1. AuCuAl₂O₄ [P-6m2, No. 187], substitutional Ba on the Au site (BaAu): ML-HSE (remark: further charges may be stable) E(+1/0) - E_VBM 1.90 eV
2. Sr₃Zn₃Bi₂S₉ [Fdd2, No. 43], S self-interstitial (Sᵢ): ML-r2SCAN with HSE06 band edges (remark: further charges may be stable) E(+1/0) - E_VBM 0.51 eV
3. HgCd₂Se₃ [Cc, No. 9], substitutional F on the Se site (FSe): ML-r2SCAN+rVV10 with HSE06 band edges (remark: further charges may be stable) E(+1/0) - E_VBM 0.92 eV
4. Mg3InF9 [Pnma], interstitial F: ML-r2SCAN with HSE06 band edges (remark: further charges may be stable) E(+1/0) - E_VBM 1.23 eV
5. ordered LiTa₀.₇₅Nb₀.₂₅O₃ [R3, No. 146], substitutional Mg on the Li site (MgLi): ML-r2SCAN with HSE06 band edges (remark: further charges may be stable) E(+1/0) - E_VBM 4.43 eV
6. BeZnSn2As4 [I-4], Al on Zn's site: ML-HSE (remark: further charges may be stable) E(+1/0) - E_VBM 1.12 eV
7. Ba₄Sn₃O₁₀ [I4/mmm, No. 139], substitutional K on the Ba site (KBa): ML-DD-RSH-CAM (remark: further charges may be stable) E(+1/0) - E_VBM 1.16 eV
8. BeZnSi₂P₄ [I-4, No. 82], substitutional As on the Si site (AsSi): ML-HSE (remark: further charges may be stable) E(+1/0) - E_VBM 1.65 eV
9. ScTaO₄ (scandium tantalate) [Pnc2, No. 30], Ta self-interstitial (Taᵢ): ML-r2SCAN with HSE06 band edges (remark: further charges may be stable) E(+1/0) - E_VBM 4.36 eV
10. Ca₆SeS₅ [C2/m, No. 12], S vacancy defect (VS): ML-DD-RSH-CAM (remark: further charges may be stable) E(+1/0) - E_VBM 3.16 eV
11. La2MgTiO6 [P21/c], Zr on La's site: ML-HSE (remark: further charges may be stable) E(+1/0) - E_VBM 4.00 eV
12. K₂UPuN₄ [P2/m, No. 10], antisite N on the U sublattice (NU): ML-HSE (remark: further charges may be stable) E(+1/0) - E_VBM 0.76 eV